Estimated by a model fitted to DFT

1. R-3m Bi(01-12) on Pm-3m YPd3(111): surrogate r2SCAN+rVV10 work of separation 1.88 J/m²
2. Rb2PtS2 (011)/hexagonal CdSe (10-10): surrogate r2SCAN+rVV10 work of separation 0.39 J/m²